# A fitted model's guesses (not simulated directly)

LiSi3Sr2 (space group P6/mmm, hexagonal) / ML-r²SCAN+rVV10 / modulus of elasticity in shear 42 GPa
Au3InPd6 (space group R-3m, rhombohedral), (0001) slab / ML-DFT (r2SCAN) / vacuum work function 5.1 eV
GaRhRuZr (space group F-43m, cubic) / ML-DFT (r2SCAN) / ΔH_f -0.8 eV per atom
Si0.4375Ge0.5625/Zn0.375Cd0.0625Mg0.5625S0.75Se0.125Te0.125 heterojunction grown on In0.125Ga0.875P(001) / ML-HSE06 + spin-orbit coupling (remark: this method failed a lab check) / VBM of Si0.4375Ge0.5625 relative to Zn0.375Cd0.0625Mg0.5625S0.75Se0.125Te0.125 1.5 eV